Estimated by a model fitted to DFT

Li(110) on Pb-ended PbTiO3(100) (tetragonal perovskite structure) | estimated r2SCAN+rVV10 (remark: this method failed a lab check: a work of adhesion's change between two substrates) | ideal work of separation 1 J m-2
Fd3̄m ScNi₂(111)/P3̄m1 BaMg₂Sb₂(0001) | estimated r2SCAN+rVV10 (remark: this method failed a lab check: work of separation) | ideal work of separation 2.35 J m-2
I4̄2d MgSiAs₂(100)/P3̄m1 TiS₂(0001) | estimated r2SCAN+rVV10 | ideal work of separation 0.81 J m-2
Fm3̄m Co₂FeSi(111)/P3̄m1 ZrTe₂(0001) | estimated r2SCAN+rVV10 | ideal work of separation 1.89 J m-2
anatase-structured TiO₂(001)/Ba(110) interface | estimated r2SCAN+rVV10 (remark: this method failed a lab check: a work of adhesion's change between two substrates) | ideal work of separation 1.9 J m-2
I4/mcm V5Si3(100) on I4/mmm TiH2(112) | estimated r2SCAN+rVV10 | ideal work of separation 3.14 J m-2
P4̄m2 CdZnTe₂(112) [zincblende (110)]/P4̄m2 InGaSb₂(100) [zincblende (110)] | estimated r2SCAN+rVV10 | ideal work of separation 0.98 J m-2
P4/mbm Hf₃Si₂(100)/Fm3̄m Al(110) | estimated r2SCAN+rVV10 | ideal work of separation 3.25 J m-2
P6₃mc MoN(101̄0)/Pm3̄m ZrRh₃(110) | estimated r2SCAN+rVV10 | ideal work of separation 3.85 J m-2
I4/mmm In(001) on P63/mcm Hf5Si3(0001) | estimated r2SCAN+rVV10 | ideal work of separation 2.55 J m-2
Pm3̄m ScPt₃(111)/Ibam SiS₂(100) | estimated r2SCAN+rVV10 (remark: this method failed a lab check: work of separation) | ideal work of separation 0.58 J m-2
Pm3̄m NbIr₃(100)/Im3̄m Nb(111) | estimated r2SCAN+rVV10 | ideal work of separation 5.29 J m-2